Properties predicted by machine learning for materials that may not exist (not simulated directly)

* MgGa2S4 (space group I-4), Mg and Ga on each other's sites, charge: 0: ML-r²SCAN energy cost of swapping two nearby atoms 1.09 eV
* TlHg3As2F3 (space group #57): ML-r²SCAN+rVV10 valence-band hole effective mass 0.55 m_e
* amorphous Sn52Zn34Se14 oxide: ML-r²SCAN+rVV10 (remark: a learned potential made the glass) density ρ 6.04 g/cm^3
* Ru8OY7 (space group #156): ML-r²SCAN shear modulus μ 46.9 GPa
* cobalt digermanide (space group #140), (110) slab: ML-r²SCAN E_ads(H) from r2SCAN -0.17 eV
* BaIr2Zn2B (space group #123), (001) slab: ML-r²SCAN work function φ 1.93 eV
* La8Ca3 (space group C2/m): ML-r²SCAN B0 20.7 GPa
* HfTi2Mn9 (space group #12), Mn and Hf on each other's sites, charge: 0: ML-r²SCAN energy cost of swapping two nearby atoms 1.18 eV
* R-3m CaGa2As2(10-14) on F-43m AlP(100), fit 2: ML-r²SCAN+rVV10 (remark: this method failed a lab check) work of separation (WoS) 1.30 J/m2
* Rh host with Zr solute at T = 750 K: ML-r²SCAN free energy of solute segregation to grain boundaries -0.54 eV
* amorphous Sb6Se84Te10: ML-r²SCAN+rVV10 (remark: a learned potential made the glass) elastic modulus (E) 13.5 GPa
* melt-quenched amorphous Se61Ta30Te9: ML-r²SCAN with HSE06's shift (remark: a learned potential made the glass; this method failed a lab check) estimated Eg (Tauc) 1.78 eV